Estimates from a network trained on simulations for possibly hypothetical materials.

ML-r²SCAN+rVV10 gives tetragonal Y$_5$PdGe$_4$ in I4/mmm a predicted electronic band gap of 0.00 eV.
ML-DFT (r2SCAN) gives BaZn6 in Cmcm an E$_{form}$ of -0.21 eV atom⁻¹.
ML-r²SCAN+U predicts that MnSc(PO4)2 in P63/mmc has a predicted electronic band gap of 0.70 eV.
ML-DFT (r2SCAN) predicts that La2CuTiS5 in Cmc21 has an E$_{form}$ of -1.90 eV atom⁻¹.
ML-r²SCAN with HSE06 band edges predicts that In$_2$AsP(001) covered by CuAl (remark: this method failed a lab check) has an electron injection barrier of -0.12 eV.
ML-hybrid DFT (HSE06) gives the (11-20) surface of FeF3 in R-3c (from the bulk band edges) an ionization potential of 12.06 eV.
ML-DFT (r2SCAN) gives the (113) surface of tetragonal LaPt$_2$FeGe in P4/nmm a surface energy of 1.21 J/m^2.
ML-r²SCAN+rVV10 with HSE06 band edges predicts that a film of cubic antiperovskite Ca$_3$PN(110) on tetragonal Si$_3$Ge(110) [diamond structure (100)] has a hole barrier from Ca$_3$PN into Si$_3$Ge of -0.30 eV.
ML-DFT (r2SCAN) predicts that a neutral P vacancy (V$_{\mathrm{P}}$) in hexagonal Sm$_2$Co$_{12}$P$_7$ in P$\bar{6}$ (P-rich) has an E$_{form}$ of 2.91 eV.
ML-r²SCAN+rVV10 gives amorphous Si46Bi40B14 oxide (remark: a learned potential made the glass) a density ρ of 5.27 g/cm3.
ML-r²SCAN+rVV10 with HSE06 band edges gives a film of tetragonal BaTe$_3$(001) on cubic Cu$_3$VS$_4$(100), coincidence cell 2 a hole barrier from BaTe$_3$ into Cu$_3$VS$_4$ of -0.66 eV.
ML-DFT (r2SCAN) gives the (001) surface of Sc5TiC4 in P4mm a surface energy of 1.00 J/m^2.
an ML model of a dielectric-dependent hybrid with spin–orbit coupling predicts that NaTa0.5Sb0.5O3/BiAl0.75Sc0.25O3 on BiAl0.75Sc0.25O3(001) (remark: this method failed a lab check) has an electron barrier from NaTa$_{0.5}$Sb$_{0.5}$O$_3$ into BiAl$_{0.75}$Sc$_{0.25}$O$_3$ of -0.79 eV.
ML-DFT (r2SCAN) predicts that SrAgZnF6 in C2/c has a bulk elastic modulus of 61 GPa.
an ML model of the study of adsorption in HSE06 (starting from r²SCAN+rVV10's structures) predicts that the (101) surface of tetragonal Rb$_2$TcI$_4$Br$_2$ in I4/mmm has an E$_{ads}$ of CO (HSE06) of -0.09 eV.
ML-r²SCAN+U gives monoclinic Nd$_2$CoMnO$_6$ in C2/m an electron effective mass m* of 1.40 m_e.
ML-DFT (r2SCAN) predicts that tetragonal Fr$_4$Mg$_3$CdZn$_4$Sb$_4$S$_{16}$ in I$\bar{4}$ has an E$_{form}$ of -1.00 eV atom⁻¹.
ML-DFT (r2SCAN) gives CaLaAuSi3 in P6/mmm a bulk elastic modulus of 84 GPa.
ML-r²SCAN+rVV10 gives monoclinic Tl$_{31}$NbTe$_{16}$O$_{32}$ in Cm a predicted electronic band gap of 0.48 eV.
ML-DFT (r2SCAN) gives monoclinic BaLa$_2$WO$_7$ in P2$_1$/c (remark: without LO-TO splitting) a highest optical phonon frequency at Γ of 814 1/cm.
an ML model of the study of adsorption in HSE06 (starting from r²SCAN's structures) predicts that the (001) surface of Ca3Pd3Ge in Cmcm has an E$_{ads}$(F) from HSE06 of -2.40 eV.
ML-r²SCAN+rVV10 gives rhombohedral Mg$_3$Cu$_{11}$O$_{14}$ in R3 a predicted electronic band gap of 0.49 eV.
ML-DFT (r2SCAN) gives orthorhombic Ta$_{10}$Ga$_5$Fe$_2$W in Cmm2 a shear modulus G of 100 GPa.
ML-r²SCAN+rVV10 predicts that Fr4SrCdTe4 in I222 has a predicted electronic band gap of 2.18 eV.